Estimates for ideal, clean interfaces

We ran ML-r2SCAN+rVV10 on Y2C3(110) on a V3B2(110) substrate and found that its work of separation per unit area is 3.4 J m-2.